Machine-learning estimates, not calculations

## monoclinic HfO2, substitutional Fe on the Hf sublattice beside substitutional Ca on the Hf sublattice
estimated HSE06 results
remark: shallow levels aren't counted
position of the +1/0 level above the VBM: 0.54 eV